Surrogate-model predictions

* Si-I, Cu atom at an interstitial site next to interstitial Ni: estimated HSE06 charge-neutral pair binding energy 0.18 eV
* β-Ga2O3, complex of a Li interstitial and a Mn interstitial: ML-HSE06 binding energy with pair and constituents neutral 0.17 eV
* zinc-blende GaP, Te at a site normally held by P in the first coordination shell of the F_i defect: ML-HSE06 binding energy (positive if they attract) (between neutral defects) 2.53 eV
* wurtzite GaN, Ta_Ga substitution next to a vacant N site: ML-predicted HSE06 Fermi-level-dependent binding energy at the valence band's top -1.81 eV
* fluorite CaF2, 1NN complex of one O atom in place of a host F atom with a single As atom replacing F: surrogate HSE06 binding energy with pair and constituents neutral 2.02 eV
* 4H-SiC (P63mc), nearest-neighbour pair of B occupying one C site and one Li atom in place of a host Si atom: estimated HSE06 complex binding energy with E_F at the valence band's top 2.28 eV
* polar orthorhombic HfO2 (Pca21), nearest-neighbor pair of lutetium replacing a hafnium atom and lanthanum replacing a hafnium atom: surrogate HSE06 pair binding energy (La_Hf(+1) + Lu_Hf(+1) → La_Hf–Lu_Hf(+2)) 0.77 eV
* rutile (TiO2), In on Ti's site next to interstitial Cu: surrogate HSE06 binding energy (positive if they attract) (In_Ti(+1) + Cu_i(+2) → In_Ti–Cu_i(+3)) 0.13 eV
* wurtzite AlN, Na on the Al sublattice directly beside As occupying one N site: ML-HSE06 stabilization energy of the pair in As_N(+1) + Na_Al(-1) → As_N–Na_Al(0) 2.4 eV
* rock-salt MgO, Cl_O-Li_i complex: ML-estimated HSE06 binding energy (positive if they attract) (Fermi level at mid-gap) -0.35 eV
* Hf0.5Zr0.5O2 in hafnia's polar orthorhombic form, with Hf and Zr in alternate (001) planes, interstitial O atom in the first coordination shell of Be on the Hf sublattice: ML-estimated HSE06 complex binding energy, Be_Hf(-2) + O_i(-2) → Be_Hf–O_i(-4) 0.1 eV
* diamond-cubic Ge (Fd-3m), first-neighbour pair formed by one N atom in place of a host Ge atom and Re occupying one Ge site: estimated HSE06 binding energy with the Fermi level at the valence band's top 1.16 eV
* β-Si3N4, interstitial Cr directly beside substitutional As on the N site: estimated HSE06 complex binding energy with E_F at mid-gap 0.71 eV
* cubic Y2O3 (Ia-3), complex of In substituting for Y and an O_i interstitial: ML-predicted HSE06 binding energy (positive if they attract) (In_Y(0) + O_i(+1) → In_Y–O_i(+1)) 0.23 eV
* cubic ZnS, nearest-neighbour pair of one Si atom in place of a host S atom and the V_S defect: estimated HSE06 binding energy (positive if they attract) (Si_S(-2) + v_S(0) → Si_S–v_S(-2)) 0.56 eV
* monoclinic ZrO2 (P21/c), one Ta atom in place of a host Zr atom in the first coordination shell of an interstitial Li atom: surrogate HSE06 binding energy of the +1 complex 0.14 eV
* hexagonal BN, substitutional Al on the B sublattice paired with interstitial O: estimated HSE06 binding energy (positive if they attract) (Fermi level at the conduction band's bottom) 0.81 eV
* zinc-blende InP, nearest-neighbour configuration of Cd on the In sublattice and interstitial K: surrogate HSE06 fixed-charge binding energy (q = 0) 0.45 eV
* InGaZnO4 (P2/m), Hf_In-Si_Ga complex, an ordered alloy: ML-HSE06 pair binding energy (Hf_In(+1) + Si_Ga(+1) → Hf_In–Si_Ga(+2)) -0.13 eV
* alpha-quartz GeO2 (P3121), complex of one Li atom in place of a host Ge atom and an empty O lattice site at nearest-neighbour separation: ML-predicted HSE06 binding energy, neutral complex from neutral partners 4.28 eV
* 2H-MoS2, nearest-neighbour configuration of one Na atom in place of a host Mo atom and an extra F atom between lattice sites: surrogate HSE06 association energy for Na_Mo(-1) + F_i(-1) + h⁺ → Na_Mo–F_i(-1) 1.07 eV
* zinc-blende SiGe, interstitial Li atom next to an extra F atom between lattice sites, an ordered alloy: estimated HSE06 binding energy of the pair in charge state +2 -0.04 eV
* cubic BAs, nearest-neighbor pair of an extra, interstitial Cl atom and Na replacing a B atom: surrogate HSE06 Fermi-level-dependent binding energy at mid-gap 1.71 eV
* zinc-blende GaAs (F-43m), one As atom in place of a host Ga atom as a nearest neighbour of the Ca_Ga substitutional defect: surrogate HSE06 binding energy evaluated at the valence band's top 0.7 eV